{"compound": "orthorhombic GaScSr2O5", "space_group": "Ima2", "system": "Ni substituting for Sc (Ni_Sc)", "method": "ML-HSE", "remark": "further charges may be stable", "(0/1+) CTL below the CBM [eV]": 3.98}
{"compound": "monoclinic Mg2Ge3O8", "space_group": "C2/m", "system": "O self-interstitial (O_i)", "method": "ML-HSE", "remark": "further charges may be stable", "(0/1+) CTL below the CBM [eV]": 3.90}
{"compound": "monoclinic Pd5Sr6O15", "space_group": "C2", "system": "F substituting for O (F_O)", "method": "ML-HSE", "remark": "further charges may be stable", "(0/1+) CTL below the CBM [eV]": 1.39}
{"compound": "monoclinic zinc metavanadate", "space_group": "C2/m", "system": "La substituting for Zn (La_Zn)", "method": "ML-HSE", "remark": "further charges may be stable", "(0/1+) CTL below the CBM [eV]": 1.13}
{"compound": "tetragonal Sn2Ba3", "space_group": "P43212", "system": "Sb substituting for Sn (Sb_Sn)", "method": "ML-r2SCAN with HSE06 band edges", "remark": "further charges may be stable", "(0/1+) CTL below the CBM [eV]": 0.04}
{"compound": "monoclinic C9H7AgN2", "space_group": "P21", "system": "Si substituting for N (Si_N)", "method": "ML-r2SCAN+rVV10 with HSE06 band edges", "remark": "further charges may be stable", "(0/1+) CTL below the CBM [eV]": 3.05}
{"compound": "trigonal stannic sulfide", "space_group": "P-3m1", "system": "N substituting for S (N_S)", "method": "ML-r2SCAN+rVV10 with HSE06 band edges", "remark": "further charges may be stable", "(0/1+) CTL below the CBM [eV]": 1.43}
{"compound": "tetragonal V2ZrSrO8", "space_group": "I-4m2", "system": "vanadium-on-Zr antisite", "method": "ML-HSE", "remark": "further charges may be stable", "(0/1+) CTL below the CBM [eV]": 2.61}
{"compound": "monoclinic niobium trisulphide", "space_group": "P21/c", "system": "F substituting for S (F_S)", "method": "ML-HSE", "remark": "further charges may be stable", "(0/1+) CTL below the CBM [eV]": 0.77}
{"compound": "orthorhombic elemental silicon", "space_group": "Cmcm", "system": "Hf at a substitutional site (Hf_Si)", "method": "ML-HSE", "remark": "further charges may be stable", "(0/1+) CTL below the CBM [eV]": 0.90}
{"compound": "hexagonal ordered In0.375Ga0.625As", "space_group": "P-6m2", "system": "Si substituting for In (Si_In)", "method": "ML-HSE", "remark": "further charges may be stable", "(0/1+) CTL below the CBM [eV]": 0.00}
{"compound": "K2AuP", "space_group": "Cmcm", "system": "Hf on Au's site", "method": "ML-HSE", "remark": "further charges may be stable", "(0/1+) CTL below the CBM [eV]": 0.54}